A fitted model's guesses for possibly hypothetical materials

ML-r²SCAN+rVV10 run on Sc13Te10Os4Se3 (1 0 -1) (No. 12) finished: WF = 3.99 eV
ML-r²SCAN+rVV10 run on In2Sn (01-11) (No. 164) finished: WF = 4.03 eV
ML-r2SCAN run on Ti2As3 (1 1 0) (No. 43) finished: WF = 4.75 eV
ML-r2SCAN run on SrCu2Si2 (1 1 2) (No. 139) finished: WF = 3.80 eV